Properties predicted by machine learning for possibly hypothetical materials (not first-principles results)

compound, symmetry, system, theory, remark, charge-state transition level (+1/0) referenced to the VBM [eV]
Mg3Sb2 (magnesium antimonide), P-3m1, Al_{Mg}, ML-r2SCAN+rVV10 with HSE06 band edges, further charges may be stable, 0.60
YCuSe2, C2/m, Zr on Y's site, ML-r2SCAN with HSE06 band edges, further charges may be stable, 1.31
Co2O3 (cobalt(III) oxide), C2/m, V_{Co}, ML-HSE06 hybrid DFT, further charges may be stable, 0.54
CaY6Si2S14, P3, P on Si's site, ML-HSE06 hybrid DFT, further charges may be stable, 2.46
BaZrN2 (barium zirconium nitride), P4/nmm, Ga_{N}, ML-HSE06 hybrid DFT, further charges may be stable, 1.53
B6As, R-3m, Mo on As's site, ML-r2SCAN with HSE06 band edges, further charges may be stable, 1.25
SnSe2 (tin diselenide), P63/mmc, Sn_{i}, ML-DD-RSH-CAM, further charges may be stable, 1.41
K3BeSnP11, C2/c, P vacancy, ML-HSE06 hybrid DFT, further charges may be stable, 1.04
CuInZrSe3 (copper indium zirconium selenide), Cmcm, Mg_{Cu}, ML-DD-RSH-CAM, further charges may be stable, 0.78
Sr4Ta2O9, P63/m, O vacancy, ML-r2SCAN with HSE06 band edges, further charges may be stable, 3.94
GdSc15O24, Pm, O vacancy, ML-r2SCAN with HSE06 band edges, further charges may be stable, 4.14
SiO2 (silica), Ibam, Al_{Si}, ML-r2SCAN+rVV10 with HSE06 band edges, further charges may be stable, 0.32
wakefieldite (yttrium orthovanadate), -, W_{V}, ML-DD-RSH-CAM, further charges may be stable, 4.76
β-copper gallium oxide, -, Cu_{i}, ML-DD-RSH-CAM, further charges may be stable, 2.58
SrAlSb2 (strontium aluminum antimonide), C2/c, V_{Sb}, ML-DD-RSH-CAM, further charges may be stable, 0.69
MgZrN2 (magnesium zirconium nitride), R-3m, La_{Zr}, ML-HSE06 hybrid DFT, further charges may be stable, 0.01
LuCuO2 (lutetium copper oxide), Cm, V_{O}, ML-HSE06 hybrid DFT, further charges may be stable, 1.05
ZnCO3 (zinc carbonate), R-3c, V_{O}, ML-r2SCAN with HSE06 band edges, further charges may be stable, 2.44
CdZnGe2P4, I-4, Sb_{Ge}, ML-r2SCAN with HSE06 band edges, further charges may be stable, 1.45
KPrSe2 (potassium praseodymium selenide), Fd-3m, Ca_{Pr}, ML-HSE06 hybrid DFT, further charges may be stable; 4f levels left out, 0.27
scheelite-type CaZnF4, -, V_{F}, ML-DD-RSH-CAM, further charges may be stable, 8.86
Mg3ZnO4, Pmmm, Ce on Zn's site, ML-DD-RSH-CAM, further charges may be stable, 5.98
Hg2SiO4, Fddd, P_{Si}, ML-HSE06 hybrid DFT, further charges may be stable, 2.71
ordered Cd0.5Zn0.5Te, R3m, Al_{Zn}, ML-HSE06 hybrid DFT, further charges may be stable, 1.69
Ca4Nb2O9, P21/c, Cl on O's site, ML-r2SCAN with HSE06 band edges, further charges may be stable, 4.30
La2O2(O2), Immm, V_{O}, ML-DD-RSH-CAM, further charges may be stable, 2.21
ordered Hg0.2Mg0.8Se, I-4m2, Se_{Hg}, ML-r2SCAN with HSE06 band edges, further charges may be stable, 0.63
LaPO4 (lanthanum phosphate), I41/a, P_{La}, ML-r2SCAN with HSE06 band edges, further charges may be stable, 1.89
TiS2 (titanium disulfide), P-3m1, Nb_{Ti}, ML-HSE06 hybrid DFT, further charges may be stable, 0.48
PaSbO5, Pmma, H_{i}, ML-HSE06 hybrid DFT, further charges may be stable, 3.38
CdWO3F2, Cmcm, interstitial H, ML-r2SCAN with HSE06 band edges, further charges may be stable, 4.14
Mg2CdTe3 (magnesium cadmium telluride), Cc, Mg-site vanadium, ML-HSE06 hybrid DFT, further charges may be stable, 0.96